Task: estimate the ML-r2SCAN result for NbAuPtAl (space group P4mm).
Answer: density ρ 13.4 g cm⁻³

Q: What does ML-r2SCAN give for LaScIr2Si (space group I-4m2)?
A: The cohesive energy with SOC is 6.07 eV atom⁻¹.

Q: What does ML-HSE06 give for BaSr2Co2ThO8 (space group P4/mmm)?
A: The saturation magnetisation μ_0M_s is 0.002 T.

Task: estimate the ML-r²SCAN+U result for Cr2BPtO6 (space group P-1).
Answer: slope of ln(magnetic moment) vs. ln(volume) 0.26